Estimates, from a fitted model

For each compound: ML-estimated linear thermal expansion coefficient [10⁻⁶/K]; ML-estimated energy of formation [eV/atom]; ML-estimated indentation hardness [HV]
LaSi₃ (lanthanum silicide) [Pm3̄m] 13, -0.48, 430
Cr2Fe0.75Ni0.25Se4 13, -0.61, 350
intermetallic Ga₂Fe 18, -0.16, 490
Fe0.75Nb0.25 [Im-3m] 11, -0.06, 623
Rb₃ScSi₂O₇ 12, -3.00, 583
Ni₀.₁₁Zn₀.₈₉O (nickel zinc oxide) 5.7, -1.74, 549
intermetallic La₀.₉Ca₀.₁ 10, -0.05, 60
YN₆ (yttrium nitride) 21, -0.04, 250